Estimated by a model fitted to DFT

Crystal	Symmetry	System	Method	Remark	Result
4H-SiC	-	one Zn atom in place of a host Si atom immediately neighbouring the C vacancy	ML-HSE06	shallow levels aren't counted	+1/0 ionization level above the VBM 0.18 eV
zinc-blende GaAs	-	Br on As's site next to Si on As's site	ML-HSE06	shallow levels aren't counted	+1/-1 ionization level above the VBM 1.26 eV
zinc-blende CdTe	-	diffusing N interstitials in the -1 charge state	surrogate HSE06	-	energy barrier for diffusion (excluding formation) 1.1 eV
wurtzite AlN	-	N at an interstitial site immediately neighbouring the Si_N substitutional defect	ML-predicted HSE06	-	binding energy for all-neutral constituents 2.57 eV
germanium	-	one H atom in an interstitial position and an interstitial Ni atom side by side	estimated HSE06	-	binding energy evaluated at the valence band's top 0.31 eV
Si2N2O	Cmc21	Ca on Si's site next to a vacancy of N	estimated HSE06	shallow levels aren't counted	(+2/+1) level measured from the valence band maximum 0.62 eV
bixbyite In2O3	-	nearest-neighbor pair of an O_i interstitial and potassium substituting for indium	estimated HSE06	shallow levels aren't counted	position of the +2/+1 level above the VBM 0.48 eV
beta-Si3N4	P63/m	Sn-on-Si substitution in the first coordination shell of C occupying one Si site	ML-estimated HSE06	-	binding energy with the Fermi level at mid-gap 0.45 eV